# Surrogate-model predictions for possibly hypothetical materials (not simulated directly)

* monoclinic AlNi2Ba2 (C2/c, #15): ML-DFT (r2SCAN) reflectance at 450 nm 51 %
* orthorhombic GaPtLa (Pnma, #62): ML-DFT (r2SCAN) reflectance at 450 nm 45 %
* rhombohedral Hf3RhSi4 (R-3m, #166): ML-DFT (r2SCAN) reflectance at 450 nm 47 %
* rhombohedral Zn8PbY3 (R3m, #160): ML-DFT (r2SCAN) reflectance at 450 nm 60 %
* La5Ag6Pd2Pt2 (Pmm2): ML-DFT (r2SCAN) reflectance at 450 nm 43 %
* orthorhombic Pt5Sn2NiNb6 (Cmmm, #65): ML-DFT (r2SCAN) reflectance at 450 nm 54 %
* monoclinic SY4Cu2Au (P2/m, #10): ML-DFT (r2SCAN) reflectance at 450 nm 34 %
* Ca3Sc6Fe3As3O8 (P2/m): ML-DFT (r2SCAN) reflectance at 450 nm 30 %
* hexagonal SeNi (P6_3mc, #186): ML-DFT (r2SCAN) reflectance at 450 nm 50 %
* TaPd3 (Immm): ML-DFT (r2SCAN) reflectance at 450 nm 55 %
* MgAu2Zn2Ga2 (C2/m): ML-DFT (r2SCAN) reflectance at 450 nm 69 %
* orthorhombic Cu3PdY4 (Pmm2, #25): ML-DFT (r2SCAN) reflectance at 450 nm 44 %
* Pd6Co5Ge (Immm): ML-DFT (r2SCAN) reflectance at 450 nm 59 %
* hexagonal Co3SrGe2 (P6_3/mmc, #194): ML-DFT (r2SCAN) reflectance at 450 nm 41 %
* tetragonal RuHf2Ge2 (P4/mbm, #127): ML-DFT (r2SCAN) reflectance at 450 nm 48 %
* monoclinic AlCuAg2 (C2/c, #15): ML-DFT (r2SCAN) reflectance at 450 nm 58 %
* Ba2Pt4SbAs3 (P-4m2): ML-DFT (r2SCAN) reflectance at 450 nm 35 %
* Mg6Ag5Sc (Immm): ML-DFT (r2SCAN) reflectance at 450 nm 74 %
* ThTiN2 (R-3m): ML-DFT (r2SCAN) reflectance at 450 nm 29 %
* tetragonal AuAl8 (I4/mmm, #139): ML-DFT (r2SCAN) reflectance at 450 nm 85 %
* monoclinic LiMoSi6 (Cm, #8): ML-DFT (r2SCAN) reflectance at 450 nm 49 %
* Ca3Ag7Zn4 (C2/m): ML-DFT (r2SCAN) reflectance at 450 nm 75 %
* hexagonal PbLa3N (P6_3/mmc, #194): ML-r²SCAN+rVV10 reflectance at 450 nm 41 %
* monoclinic Zr4Zn2Pd5 (C2/m, #12): ML-DFT (r2SCAN) reflectance at 450 nm 45 %